Approximate values from a learned model for known or invented materials:

Calculations on Ce(001) on Al2O3(01−12) (corundum structure) with ML-r²SCAN+rVV10 (remark: this method failed a lab check) yield a W_sep of 1.77 J/m^2. With ML-r²SCAN+U, we obtain for a (0001) slab of rhombohedral MnSnBr6 (R-3) (from the bulk band edges) an IP of 7.03 eV.